{"compound": "ordered Sn₂Te₀.₅Se₀.₅As₂(112) slab", "space_group": "I4₁/amd", "method": "ML-r²SCAN+rVV10", "surface energy [J/m2]": 0.47}
{"compound": "CaCd7Zn4O12", "space_group": "P3m1", "method": "ML-r²SCANh", "predicted band gap [eV]": 1.27}
{"compound": "amorphous Mg60Sr21Si19 oxide", "method": "ML-r²SCAN+rVV10", "remark": "a learned potential made the glass", "Young's modulus [GPa]": 93}
{"compound": "ZnS₀.₂₅Se₀.₅Te₀.₂₅/InₓAl₁₋ₓAs (x = 0.9375) interface, strained to In₀.₅₆₂₅Ga₀.₄₃₇₅As (001)", "method": "ML-HSE06+SOC", "remark": "this method failed a lab check", "hole barrier from the first layer into the second [eV]": -0.53}
{"compound": "Zn2TeSe", "space_group": "R3m", "system": "Li on Zn's site", "method": "ML-DD-RSH-CAM", "remark": "further charges may be stable", "transition level above valence band (0/-1) [eV]": 0.04}
{"compound": "La₂YAs₂NbO₁₂", "space_group": "C2/c", "method": "ML-HSEsol", "static permittivity": 15.7}
{"compound": "amorphous Al50As25Ta18Ti7 oxide", "method": "an ML model of a learned potential", "density [g/cm³]": 4.17}
{"compound": "ReO3-type scandium(III) fluoride", "system": "Ce substitutional on Sc, in the growth limit that most favours this defect", "method": "ML-r²SCAN with HSE06 band edges", "remark": "further charges may be stable", "formation energy with Fermi level in mid gap [eV]": 0.92}
{"compound": "PbSnO₃/KₓAg₁₋ₓNbO₃ (x = 0.5) interface, strained to KTaO₃ (001)", "method": "an ML model of a dielectric-dependent hybrid+SOC", "remark": "this method failed a lab check", "electron barrier from the first layer into the second [eV]": -0.61}
{"compound": "Mg₂Rh₂B", "space_group": "Cmmm", "method": "ML-r2SCAN", "shear modulus [GPa]": 60}
{"compound": "CaYNbVO₆", "space_group": "Pc", "method": "ML-r²SCAN+U", "bulk modulus [GPa]": 168}
{"compound": "c-BN (001) covered by Zr₃Ga₂", "method": "ML-r²SCAN with HSE06 band edges", "remark": "this method failed a lab check", "electron barrier [eV]": 3.14}
{"compound": "Ge/Si0.59375Ge0.40625 on GaSb(001)", "method": "ML-HSE06+SOC", "remark": "this method failed a lab check", "hole barrier from the first layer into the second [eV]": 0.27}
{"compound": "In₀.₅Al₀.₁₈₇₅Ga₀.₃₁₂₅As/InₓAl₁₋ₓAs (x = 0.5) interface, strained to GaSb (001)", "method": "ML-HSE06+SOC", "remark": "this method failed a lab check", "hole barrier from the first layer into the second [eV]": 0.17}
{"compound": "NiCo₄VS₈", "space_group": "R3m", "system": "neutral S vacancy defect, S-rich growth conditions", "method": "ML-r2SCAN", "defect formation energy [eV]": 2.65}
{"compound": "Ag₂CdGeTe₃S(221̄) slab", "space_group": "Cm", "method": "ML-r²SCAN+rVV10", "surface energy [J/m2]": 0.43}
{"compound": "rhombohedral TeO₃ (0001)/tetragonal AuI (001) stack, coincidence cell 2", "method": "ML-r²SCAN+rVV10 with HSE06 band edges", "valence offset (film less substrate) [eV]": -2.75}
{"compound": "CaAlGa₄", "space_group": "Cmcm", "method": "ML-r²SCAN+rVV10", "energy of formation [eV/atom]": -0.26}
{"compound": "BeSiO3", "space_group": "P21/c", "system": "interstitial O", "method": "an ML model of the study of a defect (r²SCAN, against HSE06's band edges)", "remark": "further charges may be stable", "defect's formation energy in mid-gap, under the growth that favours it [eV]": 2.80}
{"compound": "CdMg2N2", "space_group": "R-3m", "method": "ML-r2SCAN", "remark": "without LO-TO splitting", "top optical phonon [cm-1]": 613}
{"compound": "solid solution of chlorine in aluminum at a temperature of 600 K", "method": "ML-r2SCAN", "free energy of segregation to grain boundaries [eV]": -1.41}
{"compound": "TiTaCuAu", "space_group": "P1̄", "method": "ML-r2SCAN", "shear modulus [GPa]": 58}
{"compound": "YScO₃/BiAlO₃ interface, strained to SrTiO₃ (001)", "method": "an ML model of a dielectric-dependent hybrid+SOC", "remark": "this method failed a lab check", "hole barrier from the first layer into the second [eV]": -0.69}
{"compound": "NaBaAl2O4", "space_group": "I4/mmm", "method": "ML-r2SCAN", "predicted band gap [eV]": 0.00}